Machine-learning estimates, not calculations

According to ML-predicted HSE06, a complex of an interstitial F atom and the P_O substitutional defect at nearest-neighbour separation in monoclinic HfO2 (P21/c) (remark: shallow levels aren't counted) has a 0/-2 level relative to the VBM of 3.22 eV. At the ML-estimated HSE06 level, one Cr atom in an interstitial position immediately neighbouring substitutional Be on the Si site in 3C-SiC (remark: shallow levels aren't counted) shows a (+1/0) level measured from the valence band maximum of 1.1 eV. According to ML-estimated HSE06, the first-neighbour pair formed by a single H interstitial and As occupying one O site in corundum (Al2O3) (remark: shallow levels aren't counted) has a transition level above valence band (+4/+2) of 1.21 eV. At the ML-HSE06 level, a complex of the F_N substitutional defect and the Ga interstitial at nearest-neighbour separation in wurtzite GaN (P63mc) (remark: shallow levels aren't counted) shows a 0/-1 thermodynamic level (from VBM) of 3.1 eV.